# Surrogate-model predictions for possibly hypothetical materials (not first-principles results)

- non-crystalline S₂₁Si₃₃Te₄₆: ML-r²SCAN+rVV10 (remark: a learned potential made the glass) ρ 3.67 g/cm3
- non-crystalline Si₀.₈₁Al₀.₁Ge₀.₀₉O₁.₉₅: ML-r²SCAN+rVV10 (remark: a learned potential made the glass) ρ 2.39 g/cm3
- a-Ca₄Ir₂₃Ni₇₃: ML-r²SCAN (remark: a learned potential made the glass) ρ 12.17 g/cm3
- a-B₂₁Co₁₂Fe₅₈Ni₉: ML-r²SCAN (remark: a learned potential made the glass) ρ 7.58 g/cm3
- non-crystalline Sn₀.₄₅Al₀.₂₇Zn₀.₂₄Ga₀.₀₄O₁.₆₀₅: ML-r²SCAN+rVV10 (remark: a learned potential made the glass) ρ 5.60 g/cm3
- non-crystalline Ba₀.₅₆Te₀.₄₄O₁.₄₄: ML-r²SCAN+rVV10 (remark: a learned potential made the glass) ρ 5.29 g/cm3
- non-crystalline As₃₅Se₂₃Te₄₂: ML-r²SCAN+rVV10 (remark: a learned potential made the glass) ρ 5.11 g/cm3
- non-crystalline Si₀.₄₉B₀.₂₉Hf₀.₂₂OxNy (N/(N+O) = 0.11): ML-r²SCAN+rVV10 (remark: a learned potential made the glass) ρ 3.75 g/cm3
- amorphous Hf43Al29Ge28 oxide: ML-r²SCAN+rVV10 (remark: a learned potential made the glass) ρ 6.44 g/cm3
- amorphous In88Ti9As3 oxide: ML-r²SCAN+rVV10 (remark: a learned potential made the glass) ρ 6.59 g/cm3
- amorphous Ti31Zr29La24Hf16 oxide: ML-r²SCAN+rVV10 (remark: a learned potential made the glass) ρ 5.92 g/cm3
- non-crystalline As₁₀Ge₂₉Sb₁₄Te₄₇: ML-r²SCAN+rVV10 (remark: a learned potential made the glass) ρ 5.55 g/cm3
- amorphous Ca61Al39: ML-r²SCAN (remark: a learned potential made the glass) ρ 2.05 g/cm3
- amorphous Nb38Ge20Sb7Se35: ML-r²SCAN+rVV10 (remark: a learned potential made the glass) ρ 6.22 g/cm3
- amorphous B39Mo39Ba22 oxynitride with 53% N: ML-r²SCAN+rVV10 (remark: a learned potential made the glass) ρ 4.66 g/cm3
- amorphous Hf70Cu20Sc10 oxynitride with 45% N: ML-r²SCAN+rVV10 (remark: a learned potential made the glass) ρ 8.95 g/cm3
- non-crystalline Zr₀.₈₄Al₀.₁₆OxNy (N/(N+O) = 0.62): ML-r²SCAN+rVV10 (remark: a learned potential made the glass) ρ 5.29 g/cm3
- non-crystalline Hf₀.₅Al₀.₂₅Ta₀.₂₅O₂: ML-r²SCAN+rVV10 (remark: a learned potential made the glass) ρ 7.87 g/cm3
- non-crystalline Ag₅As₁₁Ge₁₉Se₆₅: ML-r²SCAN+rVV10 (remark: a learned potential made the glass) ρ 4.53 g/cm3
- non-crystalline Ga₂₁In₁₀Se₆₉: ML-r²SCAN+rVV10 (remark: a learned potential made the glass) ρ 4.80 g/cm3
- non-crystalline Si₀.₈₉Zr₀.₁₁OxNy (N/(N+O) = 0.23): ML-r²SCAN+rVV10 (remark: a learned potential made the glass) ρ 2.76 g/cm3
- amorphous Si81Ca10B9 oxynitride with 10% N: ML-r²SCAN+rVV10 (remark: a learned potential made the glass) ρ 2.38 g/cm3
- amorphous Fe51Co23B15Ni11: ML-r²SCAN (remark: a learned potential made the glass) ρ 7.84 g/cm3
- amorphous Co65Y23P12: ML-r²SCAN (remark: a learned potential made the glass) ρ 6.78 g/cm3